ML estimates for materials that may not exist (not calculations).

- CsDyBeZn3Te6 in Cmm2, (010) surface: ML-DFT (r2SCAN) (remark: 4f levels left out) ionisation energy 2.63 eV
- Ta3SeBr6Cl in P3m1: ML-r2SCAN+rVV10 electron effective mass m* 2.8 m0